Machine-learning estimates, not calculations

crystal; symmetry; case; functional; remark; result
monoclinic HfO2; P21/c; nearest-neighbor pair of copper on the hafnium site and cadmium replacing a hafnium atom; ML-predicted HSE06; shallow levels aren't counted; +1/0 ionization level above the VBM 0.48 eV
ZB GaAs; -; Sr occupying one Ga site as a nearest neighbour of substitutional Cd on the Ga site; estimated HSE06; shallow levels aren't counted; 0/-1 level, VBM-referenced 0.27 eV
wurtzite ZnO; P63mc; S_O-N_i pair; ML-HSE06; shallow levels aren't counted; thermodynamic +4/+2 level above the valence band 0.2 eV
rock-salt MgO; -; 1NN complex of an interstitial Cr atom with substitutional Cd on the Mg site; ML-predicted HSE06; shallow levels aren't counted; +3/+2 charge-state transition energy above the VBM 1.75 eV
wurtzite AlN; P63mc; substitutional phosphorus on the aluminum sublattice beside germanium substituting for aluminum; ML-HSE06; shallow levels aren't counted; ε(+1/-1) above the valence band maximum 4.35 eV
α-quartz SiO2; -; H_i-Li_i complex; ML-estimated HSE06; shallow levels aren't counted; transition level for +2/0 relative to the VBM 3.59 eV
InGaZnO4; P2/m; Cd on the Ga sublattice in the first coordination shell of O at an interstitial site, an ordered alloy; ML-HSE06; shallow levels aren't counted; 0/-1 level, VBM-referenced 1.4 eV
Si; -; complex formed by an interstitial vanadium atom and an Al substitutional; ML-predicted HSE06 hybrid DFT; shallow levels aren't counted; transition level above valence band (+2/+1) 0.02 eV
zinc-blende ZnSe; -; Sb atom occupying a Zn site beside La at a Zn site; surrogate HSE06; shallow levels aren't counted; thermodynamic charge transition level (+2/+1) from the valence band 1.59 eV
hexagonal La2O3; -; Sr_La-Cu_i pair; surrogate HSE06; shallow levels aren't counted; transition level above valence band (+1/0) 2.18 eV
beta-Ga2O3; C2/m; scandium substituting for gallium next to titanium at a gallium site; estimated HSE06; shallow levels aren't counted; ε(+1/0) − E_V 3.58 eV
rutile SnO2; -; Zn_Sn substitution paired with a manganese interstitial; ML-estimated HSE06; shallow levels aren't counted; +2/+1 level relative to the VBM 1.18 eV
C-type Y2O3; -; Nb on Y's site next to interstitial N; estimated HSE06; shallow levels aren't counted; transition level above valence band (+2/+1) 1.79 eV
α-GaN; -; N interstitial immediately neighbouring the Se_N substitutional defect; surrogate HSE06; shallow levels aren't counted; energy of the +1/0 transition above the valence band top 1.49 eV
rhombohedral LaAlO3; -; Mn substituting for Al and a vacant O site side by side; ML-estimated HSE06; shallow levels aren't counted; E(0/-1) − E_VBM 4.14 eV
α-Al2O3; -; Cl-on-O substitution paired with the O_i defect at nearest-neighbour distance; surrogate HSE06; shallow levels aren't counted; location of ε(+3/+2) above the valence band edge 0.15 eV
alpha-quartz GeO2; P3121; yttrium substituting for germanium beside substitutional indium on the germanium sublattice; ML-predicted HSE06; shallow levels aren't counted; ε(-1/-2) referenced to the valence band edge 3.07 eV
bixbyite In2O3; -; W_In substitutional defect in the first coordination shell of an interstitial N atom; estimated HSE06; shallow levels aren't counted; ε(+4/+2) above the valence band maximum 0.57 eV
4H-SiC; P63mc; As on Si's site next to Se on Si's site; ML-HSE06; shallow levels aren't counted; transition level for +1/0 relative to the VBM 3.04 eV
h-BN; -; Ge_B-Mg_B pair; ML-predicted HSE06; shallow levels aren't counted; ε(+1/0) above the valence band maximum 1.21 eV
ceria (CeO2); Fm-3m; one La atom in place of a host Ce atom paired with interstitial Fe at nearest-neighbour distance; ML-estimated HSE06; shallow levels aren't counted; energy of the +2/+1 transition above the valence band top 1.75 eV
fluorite CaF2; -; Mo_Ca substitutional defect and one O atom in an interstitial position on neighbouring sites; surrogate HSE06; shallow levels aren't counted; +2/+1 thermodynamic level (from VBM) 2.73 eV
2H-MoS2; -; F_S-Li_i pair; surrogate HSE06; shallow levels aren't counted; energy of the +1/0 transition above the valence band top 0.71 eV
β-Si3N4; -; complex of a C atom occupying a Si site and a C atom occupying a Si site; ML-HSE06; shallow levels aren't counted; -2/-4 charge-state transition energy above the VBM 4.86 eV